Estimated by a model fitted to DFT

estimated r2SCAN+rVV10 predicts that LiOH (001) covered by SrCO3 (101) has a work of separation of 0.44 J/m².
estimated r2SCAN+rVV10 predicts that Th (100) covered by LaCd (110) has a work of separation of 1.75 J/m².
estimated r2SCAN+rVV10 gives NiSi2 (111) covered by YCu5 (0001) a work of separation of 2.99 J/m².
estimated r2SCAN+rVV10 predicts that RuAs2 (101) covered by Mo (110) (remark: this method failed a lab check: work of separation) has a work of separation of 3.87 J/m².